# ML estimates for known or invented materials

ML-DFT (r2SCAN) run on Ni7SnP2 (Cmmm) finished: interband ε2 at 1.5 eV = 25.4